# Values estimated by a neural network for possibly hypothetical materials (not simulated directly)

SrO(100) [Fm-3m]/CdS(11-20) [P63mc] heterojunction by ML-r2SCAN+rVV10 with HSE06 band edges -> Ev(SrO) - Ev(CdS) -0.34 eV
amorphous As4Si5S68Te23 by ML-HSE06 (remark: a learned potential made the glass) -> predicted band gap excluding tail states 2.04 eV
ZnO/Al0.3125Ga0.6875N heterojunction, coherently strained to (10−10)-oriented GaN by ML-HSE06 + spin-orbit coupling (remark: this method failed a lab check) -> Ev(ZnO) - Ev(Al0.3125Ga0.6875N) 0.26 eV
crystalline TaAlN2–a-HfO2 interface, with 7 O/nm² at the interface by ML-r2SCAN (remark: a learned potential made the glass) -> unrelaxed interfacial separation energy per unit area 4.87 J/m²
film of PtSn(10-10) [P63/mmc] on Hg2GeSe4(210) [I-4] by ML-r2SCAN+rVV10 with HSE06 band edges (remark: this method failed a lab check) -> barrier height ΦBn 0.12 eV
LaHfSbO6 (P312), (11-26) surface, from the bulk band edges by ML-HSE06 -> ionization potential (IP) 8.06 eV
Cu10O20S3Ti2 (P-1) by ML-HSE06 -> predicted Eg 1.93 eV
FeGaHfIr (F-43m) by ML-r2SCAN -> modulus of elasticity in shear 100 GPa